Estimated by a model fitted to DFT

m-HfO2, As–Mg defect pair (As_O–Mg_Hf) by ML-predicted HSE → binding energy of the complex (Fermi level at the host's own trapped hole's level, energy released on pairing) 1.78 eV